Surrogate-model predictions

baddeleyite-type HfO2, 1NN complex of B substituting for Hf with the Si-on-Hf substitution by surrogate HSE06 -> defect-pair binding energy for B_Hf(0) + Si_Hf(+1) → B_Hf–Si_Hf(+1) 1.21 eV